orthorhombic YCa2Sn (Immm) was studied in ML-DFT-r2SCAN, where its R(550 nm) equals 45.0 %. Within ML-DFT-r2SCAN, orthorhombic MoIrAl3 (Cmcm) is found to have a R(550 nm) of 46.6 %.